Surrogate-model predictions

ML-predicted hybrid DFT (HSE06) run on CaF2 (Fm-3m), Br migration by the interstitial mechanism, fluorite-type, charge -1 finished: migration barrier = 0.74 eV
ML-estimated hybrid DFT (HSE06) run on CSi (F-43m), diffusion of interstitial Co, 3C, charge state +3 finished: migration barrier = 3.55 eV
estimated DFT (r2SCAN) run on cadmium telluride CdTe (F-43m), diffusion of interstitial Ru, zinc-blende, charge state +1 finished: migration barrier = 0.66 eV
estimated DFT (r2SCAN) run on GeO2 (P42/mnm), diffusion of interstitial Mo, rutile, charge state 0 finished: migration barrier = 1.71 eV
ML-estimated hybrid DFT (HSE06) run on Si (Fd-3m), diffusion of interstitial Ge, diamond-cubic, charge state +1 finished: migration barrier = 0.78 eV
estimated hybrid DFT (HSE06) run on O4SiZr (I41/amd), diffusion of interstitial Al, zircon-type, charge state +1 finished: migration barrier = 1.19 eV
ML-hybrid DFT (HSE06) run on zirconium oxide ZrO2 (P42/nmc), vacancy-mediated C diffusion on the O sublattice, tetragonal, charge state -2 finished: migration barrier = 2.72 eV
surrogate DFT (r2SCAN) run on magnesium oxide MgO (Fm-3m), diffusion of interstitial Cl, rock-salt, charge state -1 finished: migration barrier = 1.48 eV
surrogate DFT (r2SCAN) run on lanthanum aluminum oxide LaAlO3 (R-3c), diffusion of interstitial Br, rhombohedral, charge state +1 finished: migration barrier = 1.63 eV
surrogate DFT (r2SCAN) run on Co (P63/mmc), vacancy-mediated Y diffusion on the Co sublattice, hcp finished: migration barrier = 1.26 eV
ML-estimated DFT (r2SCAN) run on BAs (F-43m), Mo migration by the interstitial mechanism, zinc-blende, charge 0 finished: migration barrier = 2.67 eV
surrogate hybrid DFT (HSE06) run on hafnium oxide HfO2 (Pca21), diffusion of interstitial W, polar orthorhombic, charge state 0 finished: migration barrier = 2.38 eV
ML-DFT (r2SCAN) run on yttrium fluoride YF3 (Pnma), diffusion of interstitial S, orthorhombic, charge state +2 finished: migration barrier = 1.34 eV
ML-estimated DFT (r2SCAN) run on aluminum oxide Al2O3 (R-3c), vacancy-mediated Ni diffusion on the Al sublattice, corundum, charge state 0 finished: migration barrier = 3.02 eV
estimated DFT (r2SCAN) run on beryllium oxide BeO (P63mc), vacancy-mediated Fe diffusion on the Be sublattice, wurtzite, charge state -3 finished: migration barrier = 1.92 eV
surrogate hybrid DFT (HSE06) run on HfO4Si (I41/amd), diffusion of interstitial Sb, zircon-type, charge state +1 finished: migration barrier = 0.62 eV
estimated hybrid DFT (HSE06) run on ZnSe (F-43m), S migration by the vacancy mechanism, zinc-blende, on Se's site, paired with a vacancy of Se, charge 0 finished: migration barrier = 2.3 eV
ML-DFT (r2SCAN) run on zinc sulfide ZnS (F-43m), diffusion of interstitial Br, zinc-blende, charge state +3 finished: migration barrier = 1.17 eV
ML-estimated DFT (r2SCAN) run on zinc telluride ZnTe (F-43m), vacancy-mediated Si diffusion on the Te sublattice, zinc-blende, charge state 0 finished: migration barrier = 1.62 eV
surrogate DFT (r2SCAN) run on C (Fd-3m), diffusion of interstitial Cu, diamond-cubic, charge state -1 finished: migration barrier = 4.45 eV
ML-predicted DFT (r2SCAN) run on tin oxide SnO2 (P42/mnm), diffusion of interstitial As, rutile, charge state +1 finished: migration barrier = 0.88 eV
ML-DFT (r2SCAN) run on indium oxide In2O3 (Ia-3), diffusion of interstitial Br, bixbyite, charge state +3 finished: migration barrier = 1.41 eV
estimated hybrid DFT (HSE06) run on TiO2 (P42/mnm), Fe migration by the interstitial mechanism, rutile, charge +3 finished: migration barrier = 1.06 eV
estimated DFT (r2SCAN) run on copper oxide Cu2O (Pn-3m), diffusion of interstitial K, cuprite, charge state +1 finished: migration barrier = 0.23 eV